Properties predicted by machine learning

ML-r2SCAN meta-GGA run on La2(SO4)3 (C2/c) finished: max. phonon frequency = 1306 1/cm
ML-r2SCAN meta-GGA run on Ba2Mn3AlSn4 (R-3m) finished: formation enthalpy with spin-orbit coupling = -0.4 eV/atom
ML-HSE06 + SOC run on In0.3125Al0.6875P/Hg0.1875Mg0.8125S on GaAs(001) finished: predicted bandgap of In0.3125Al0.6875P = 2.1 eV
ML-r2SCAN meta-GGA run on GaAg2SrF8 (C2/m, no. 12) finished: transverse speed of sound = 1.8 km s⁻¹
ML-r2SCAN+rVV10 run on glassy Se-Ge-Te (35 at.% Ge and 14 at.% Te, balance Se) (remark: a learned potential made the glass) finished: mean coordination number = 3
ML-r2SCAN+U and HSE06 run on W2TiO7 (P2_1, no. 4) finished: elastic modulus c12 = 150 GPa
ML-HSE06 hybrid DFT run on CeLi2Na2O4 (C2/m, no. 12) finished: birefringence Δn = 0.21
ML-r2SCAN meta-GGA run on Cs3BaSiN4 (Cm, no. 8) finished: highest LO frequency of the IR-active modes = 1149 1/cm
ML-r2SCAN+rVV10 run on hexagonal LaGa2(0001)/cubic V3Ge(110) finished: d_min (film–substrate) = 2.5 Å
ML-r2SCAN+U run on Ru2MnBa3O9 (P-3m1, no. 164) finished: conduction-band effective mass parallel to the ab plane = 4 m0
ML-r2SCAN meta-GGA run on Pt8Pd4V3Ta (R3m, no. 160) finished: 700–1350 nm absorption cross section per volume of a sphere in water in the small-particle limit = 3.4 μm²/μm³
ML-r2SCAN meta-GGA run on Ga4BaSb2O12 (C2, no. 5) finished: intensity of the strongest IR band = 1508 km/mol
ML-r2SCAN meta-GGA run on GaNiZr (Pnma, no. 62) (remark: probably metallic, and in good metals electrons carry most of the heat) finished: minimum phonon thermal conductivity = 1.0 W/mK
ML-r2SCAN+rVV10 run on ordered AlAs0.8P0.2 (R3m, no. 160) finished: predicted smallest valence-to-conduction band separation at the same k-point = 2.0 eV
ML-r2SCAN meta-GGA run on Ca3Cu4Ga2 (P-62m) finished: maximum plasma frequency = 5.2 eV
ML-r2SCAN meta-GGA run on ScNi2As2 (P4/nmm) finished: current spin polarization = 10 %